Neural-network predictions for possibly hypothetical materials:

Crystal; Space group; Case; Functional; Result
rhombohedral Sr₂YMg₂Zn₅Ag₈; #166; -; ML-r²SCAN; reflectance (633 nm) 80.5 %
KAsO3NH3; Cc; at 300 K; ML-r²SCAN; tunnelling percent of conductivity 21.4
Fe5GaZn4; P4/mmm; -; ML-r²SCAN; hydrostatic bulk modulus 133 GPa
monoclinic CdCr₂O₇; #4; -; ML-r²SCAN + spin-orbit coupling; valence spin splitting 0.13 meV
orthorhombic CaAl₃O₅(OH); #33; -; ML-r²SCAN; largest shear thickness coupling k2 1.5 %
monoclinic Ge₃I₄Br₂; #12; -; ML-r²SCAN + spin-orbit coupling; conduction spin splitting 0.0 meV
rhombohedral NiMn₂WO₆; #146; -; ML-r²SCAN+U; largest atomic moment 4.1 μB
Ce2Y2Al16Pt3; Ama2; -; ML-r²SCAN; sunlight absorbed by an opaque piece 41.3 %